formula  symmetry  method  effective mass of electrons [m_e]
TlBi3O4Cl2  Amm2  ML-r2SCAN+rVV10  0.43
LiAt·H2O  Pmma  ML-r2SCAN+rVV10  0.29
Ge3S2Se  Aea2  ML-r2SCAN+rVV10  0.37
ThAs2P6O18  P6_3  ML-r2SCAN  25.5
Cs7K4TlMo4Br24  Fm-3m  ML-r2SCAN+U+rVV10  2.41
O12H10Cl2Li2S2  Cc  ML-r2SCAN+rVV10  7.7
C6H4AgN5  P6_3mc  ML-r2SCAN+rVV10  4.3
NH4VO2(MoO4)·3H2O  P2_1  ML-r2SCAN+rVV10  10.4
CaTiS3 (calcium titanium sulfide)  P1  ML-r2SCAN+rVV10  1.33
K3GdV2O8  P21/m  ML-r2SCAN  4.6
CsKAcLaO4  I-42m  ML-r2SCAN  0.51
S11H12Nb6O3  Cc  ML-r2SCAN+rVV10  3.9
Mg(NH3)2Br2  C2/m  ML-r2SCAN+rVV10  0.37
Ca4HfN4  P-1  ML-r2SCAN  0.45
Mg2Ag4Te3Se2  C2/m  ML-r2SCAN+rVV10  0.247
Cs3KTh2Se6  C2/m  ML-r2SCAN+rVV10  0.83